At the ML-DFT-r2SCAN level, CuBaAsTe (R3m) shows a shear modulus of 16.8 GPa.

According to ML-HSE06 with spin–orbit coupling, the InAs$_{1-x}$P$_{x}$ (x = 0.6875)–In$_{x}$Al$_{1-x}$As (x = 0.5) heterointerface, strained to In$_{0.25}$Al$_{0.75}$As (001) (remark: this method failed a lab check) has a hole barrier from the first layer into the second of 0.05 eV.

At the ML-DFT-r2SCAN level, a neutral N vacancy in La3AsN (C2/m) (N-rich) shows a formation energy of 3.64 eV.

At the ML-DFT-HSE06 level, the gadolinium vanadium oxide Gd$_{2}$VO$_{5}$ (Cmmm) shows an electronic permittivity of 4.09.

At the ML-r2SCAN+rVV10 with HSE06 band edges level, NaHoS$_{2}$ (0001)/rhombohedral LaAlO$_{3}$ (01$\bar{1}$2) (remark: 4f levels left out) shows a valence offset (film less substrate) of 0.68 eV.

At the ML-DFT-r2SCAN level, the neutral tellurium vacancy in iridium telluride Ir$_{2}$Te$_{3}$ (R$\bar{3}$m) (Te-rich chemical potentials) shows a formation energy of 2.50 eV.

At the ML-r2SCAN with HSE06 band edges level, the 4H-SiC (000$\bar{1}$)/Au$_{3}$Cu interface (remark: this method failed a lab check) shows an electron barrier of 1.29 eV.

At the ML-r2SCAN+rVV10 level, ordered Sn$_{0.75}$Ge$_{0.25}$S (Pm) (remark: without LO-TO splitting) shows a highest zone-center phonon frequency of 305 cm-1.

According to ML-r2SCAN+rVV10, Ir (110)/1L GaTe has a unrelaxed work of separation of 1.65 J/m².

According to ML-r2SCAN+rVV10 with HSE06 band edges, La (111) on KCl (110) has an electron barrier of 1.32 eV.

At the ML-DFT-r2SCAN level, ordered In$_{1.5}$Ga$_{0.5}$O$_{3}$ (Ia$\bar{3}$) (remark: without LO-TO splitting) shows a highest zone-center phonon frequency of 632 cm-1.

According to ML-r2SCAN+rVV10, Bi1 Mg2 Nb1 O6 (Pnma) has a bulk modulus of 99 GPa.